Surrogate-model predictions

* HfZrO4 (space group Pc), (La_Hf–Zn_Zr) defect complex, chemically ordered alloy: surrogate HSE (remark: shallow levels aren't counted) (+/0) defect level above the top of the valence band 0.58 eV
* 2H-WSe2 (space group P63/mmc), Sr on W's site next to interstitial W: estimated HSE (remark: shallow levels aren't counted) (2+/+) defect level above the top of the valence band 0.02 eV
* monoclinic HfO2 (space group P2_1/c), (Cu_i–H_i) defect complex: ML-estimated HSE (remark: shallow levels aren't counted) (2+/0) defect level above the top of the valence band 3.64 eV
* wurtzite ZnO (space group P63mc), N on O's site next to S on O's site: ML-estimated HSE (remark: shallow levels aren't counted) (3+/+) defect level above the top of the valence band 0.54 eV